These calculated values have been blurred a little, so none is exact

| Crystal | Symmetry | Case | Functional | Remark | Result |
|---|---|---|---|---|---|
| cubic Y2O3 | Ia-3 | (Ca_Y + Al_Y) complex | approximate DFT-HSE06 | - | binding energy Eb (EF = Ev + Eg/2, energy released on pairing) 0.08 eV |
| α-GaN | - | (V_N + In_Ga) complex | approximate DFT-HSE06 | - | binding energy Eb (neutral defects, energy released on pairing) 1.09 eV |
| zinc-blende GaAs | - | (Li_i + C_As) complex | approximate DFT-HSE06 | - | binding energy Eb ((C_As–Li_i)⁰ formed from C_As⁻ + Li_i⁺, energy released on pairing) 0.32 eV |
| quartz (SiO2) | P3221 | (Cu_i + Mg_Si) complex | approximate DFT-HSE06 | Mg_Si–Cu_i(0) can rearrange into a lower defect; Mg_Si–Cu_i can rearrange into a lower defect; the host may rearrange around Mg_Si(0) | binding energy Eb (neutral defects, energy released on pairing) 7.9 eV |
| beta-Ga2O3 | C2/m | F on O's site next to Sn on Ga's site | approximate DFT-HSE06 | - | binding energy Eb (n-type limit, EF = Ec, energy released on pairing) -0.07 eV |
| alpha-Al2O3 | R-3c | (N_O + Ga_Al) complex | approximate DFT-HSE06 | Ga_Al–N_O(+4) may not be converged; N_O(+4) may not be converged | binding energy Eb (p-type limit, EF = Ev, energy released on pairing) -0.05 eV |
| bixbyite In2O3 | - | (Zn_In + Mo_In) complex | approximate DFT-HSE06 | - | binding energy Eb ((Mo_In–Zn_In)⁺ formed from Mo_In²⁺ + Zn_In⁻, energy released on pairing) 1.24 eV |
| monoclinic HfO2 | - | (Ti_Hf + F_O) complex | approximate DFT-HSE06 | - | binding energy Eb ((F_O–Ti_Hf)⁻ formed from F_O⁺ + Ti_Hf²⁻, energy released on pairing) 1.37 eV |
| diamond cubic Si | - | (Bi_Si + Bi_Si) complex | approximate DFT-HSE06 | - | binding energy Eb ((Bi_Si–Bi_Si)²⁺ formed from Bi_Si⁺ + Bi_Si⁺, energy released on pairing) -0.79 eV |
| 4H-SiC | P63mc | C on Si's site next to Cl on C's site | approximate DFT-HSE06 | C_Si–Cl_C can rearrange into a lower defect | binding energy Eb (neutral defects, energy released on pairing) 2.96 eV |
| rhombohedral LaAlO3 | - | (V_La + N_O) complex | approximate DFT-HSE06 | - | binding energy Eb (p-type limit, EF = Ev, energy released on pairing) 3.15 eV |
| 2H-WS2 | - | (N_S + Mo_W) complex | approximate DFT-HSE06 | - | binding energy Eb (n-type limit, EF = Ec, energy released on pairing) 0.22 eV |
| ordered Hf0.5Zr0.5O2 | Pc | (N_O + F_O) complex, chemically ordered alloy | approximate DFT-HSE06 | - | binding energy Eb ((F_O–N_O)⁻ formed from F_O⁰ + N_O⁻, energy released on pairing) -0.29 eV |
| zinc-blende GaP | F-43m | (H_i + S_P) complex | approximate DFT-HSE06 | - | binding energy Eb ((S_P–H_i)²⁺ formed from S_P⁺ + H_i⁺, energy released on pairing) -0.93 eV |
| 2H-AlN | - | (H_i + Zn_Al) complex | approximate DFT-HSE06 | - | binding energy Eb ((Zn_Al–H_i)²⁻ formed from Zn_Al⁻ + H_i⁻, energy released on pairing) -0.44 eV |
| InGaZnO4 | P2/m | (O_i + W_In) complex, chemically ordered alloy | approximate DFT-HSE06 | the host may rearrange around W_In–O_i(0) | binding energy Eb ((W_In–O_i)⁰ formed from W_In²⁺ + O_i²⁻, energy released on pairing) 2.39 eV |
| h-BN | P63/mmc | C on B's site next to Si on B's site | approximate DFT-HSE06 | - | binding energy Eb (p-type limit, EF = Ev, energy released on pairing) -1.02 eV |
| m-ZrO2 | - | (Y_Zr + Ge_Zr) complex | approximate DFT-HSE06 | - | binding energy Eb ((Ge_Zr–Y_Zr)³⁻ formed from Ge_Zr²⁻ + Y_Zr⁻, energy released on pairing) 0.01 eV |
| rutile SnO2 | P42/mnm | N on O's site next to N on O's site | approximate DFT-HSE06 | - | binding energy Eb ((N_O–N_O)³⁺ formed from N_O⁰ + N_O³⁺, energy released on pairing) 3.6 eV |
| wurtzite ZnO | - | (Al_Zn + Al_Zn) complex | approximate DFT-HSE06 | - | binding energy Eb (neutral defects, energy released on pairing) -0.8 eV |
| α-quartz GeO2 | P3121 | P on Ge's site next to Si on Ge's site | approximate DFT-HSE06 | P_Ge–Si_Ge(-1) has rearranged away from the named sites; the host may rearrange around P_Ge–Si_Ge(-1); the host may rearrange around P_Ge(-1) | binding energy Eb (n-type limit, EF = Ec, energy released on pairing) 0.02 eV |
| CuAu-type In0.5Ga0.5As | - | (Te_As + Sn_In) complex, chemically ordered alloy | approximate DFT-HSE06 | - | binding energy Eb ((Sn_In–Te_As)²⁺ formed from Sn_In⁺ + Te_As⁺, energy released on pairing) -0.59 eV |
| alpha-Ge | - | (S_Ge + Al_Ge) complex | approximate DFT-HSE06 | - | binding energy Eb ((Al_Ge–S_Ge)⁻ formed from Al_Ge⁻ + S_Ge⁰, energy released on pairing) 1.06 eV |
| zircon-type ZrSiO4 | - | (P_Si + N_O) complex | approximate DFT-HSE06 | - | binding energy Eb ((N_O–P_Si)⁰ formed from N_O⁻ + P_Si⁺, energy released on pairing) 1.01 eV |